La8Sc (1 0 1) surface in No. 139 by ML-r2SCAN -> surface energy 0.8 J/m2
crystalline RuW deposited on a-HfO2, interfacial oxygen 4.5 nm⁻² by ML-r2SCAN (remark: a learned potential made the glass) -> unrelaxed work of separation 2.8 J/m²
B11H7ClN4O in P21 by ML-r²SCAN+rVV10 -> hole mass 8 m_e
hexagonal Pr(0001) on a rhombohedral SrCN2(01-12) substrate by ML-r²SCAN+rVV10 with HSE06 band edges (remark: this method failed a lab check; 4f levels left out) -> electron barrier 0.9 eV
monolayer InSe on Ti3C2Cl2 by ML-r²SCAN+rVV10 with HSE06 band edges (remark: this method failed a lab check) -> electron barrier 0.6 eV
La11Nb3O24 in No. 1 by ML-r2SCAN -> static dielectric constant 27
interface of GaSb with InxAl1−xAs (x = 0.8125), (110) orientation, at the in-plane lattice constant of InAs by ML-HSE06 with spin–orbit coupling (remark: this method failed a lab check) -> electron barrier from the first layer into the second -0.8 eV
Se in No. 166, Cu in dilute solid solution by ML-r²SCAN+rVV10 -> heat of solution from its element 0.0 eV